Estimated by a model fitted to DFT

surrogate r²SCAN predicts that vacancy-assisted diffusion of substitutional N on C sites in silicon carbide [P6₃mc, #186] (4H, charge state 0) has a migration barrier of 3.82 eV.